Machine-learning estimates for real and hypothetical materials (not simulated directly)

We ran ML-r2SCAN+rVV10 on a Pm (0001)/FeSi (100) junction (remark: this method failed a lab check) and found that its ideal work of separation (W_sep) is 3.5 J m-2. We ran ML-r2SCAN+rVV10 on a MgPd (100)/KLaTe2 (10-14) junction (remark: this method failed a lab check) and found that its ideal work of separation (W_sep) is 1.3 J m-2. We ran ML-r2SCAN+rVV10 on a MgCu2 (110)/Dy2O3 (110) junction (remark: this method failed a lab check) and found that its ideal work of separation (W_sep) is 1.6 J m-2. When a Ba4As2O (001)/Ba2OTe (001) junction is calculated with ML-r2SCAN+rVV10 (remark: this method failed a lab check), the ideal work of separation (W_sep) is 0.5 J m-2. We ran ML-r2SCAN+rVV10 on an AlP (110)/Ni3P (101) junction (remark: this method failed a lab check) and found that its ideal work of separation (W_sep) is 2.2 J m-2. When Fm-3m Ag(100) on R-3 ScCl3(0001) is calculated with ML-r2SCAN+rVV10 (remark: this method failed a lab check), the ideal work of separation (W_sep) is 0.3 J m-2. When a BeO (10-10)/InB3N4 (010) [Cm] [wurtzite (11-20)] junction is calculated with ML-r2SCAN+rVV10 (remark: this method failed a lab check), the ideal work of separation (W_sep) is 1.1 J m-2. We ran ML-r2SCAN+rVV10 on R-3m CuAlO2(01-12) on P4/mbm Nb3B2(100) (remark: this method failed a lab check) and found that its ideal work of separation (W_sep) is 2.2 J m-2. When R-3m RbNdO2(10-14) on I-42d CuInSe2(103), fit 2 is calculated with ML-r2SCAN+rVV10 (remark: this method failed a lab check), the ideal work of separation (W_sep) is 0.7 J m-2. When a VTc (110)/GaAs (110) junction is calculated with ML-r2SCAN+rVV10 (remark: this method failed a lab check), the ideal work of separation (W_sep) is 2.9 J m-2. We ran ML-r2SCAN+rVV10 on R-3 Mo3Te4(01-12) on Fm-3m CaSe(100) (remark: this method failed a lab check) and found that its ideal work of separation (W_sep) is 0.4 J m-2. We ran ML-r2SCAN+rVV10 on a MgWO4 (110)/OsAl2 (001) junction, lattice match 2 (remark: this method failed a lab check) and found that its ideal work of separation (W_sep) is 1.9 J m-2. When a Ni3Se2 (10-11)/CuGaSe2 (101) junction, lattice match 2 is calculated with ML-r2SCAN+rVV10 (remark: this method failed a lab check), the ideal work of separation (W_sep) is 0.6 J m-2. We ran ML-r2SCAN+rVV10 on a Nb5Te4 (100)/Hf2S (0001) junction (remark: this method failed a lab check) and found that its ideal work of separation (W_sep) is 2.0 J m-2. We ran ML-r2SCAN+rVV10 on a BaF2 (111)/LiI (100) junction (remark: this method failed a lab check) and found that its ideal work of separation (W_sep) is 0.4 J m-2. When a CuS (0001)/Pt6Si5 (001) junction is calculated with ML-r2SCAN+rVV10 (remark: this method failed a lab check), the ideal work of separation (W_sep) is 2.0 J m-2.